Within ML-HSE06, monoclinic MgMnV2O7 in C2 is found to have an optical dielectric constant of 4.1.